These calculated values have been blurred a little, so none is exact

Zn on Si's site next to a vacancy of Si in diamond cubic Si was studied in approximate HSE06 (remark: the host may rearrange around v_Si(-2)), where its complex binding energy with E_F at the conduction band's bottom equals 1.13 eV.
F substituting for O in the first coordination shell of the N-on-O substitution in β-Ga2O3 was studied in approximate HSE06, where its E(+1/0) − E_VBM equals 1.45 eV.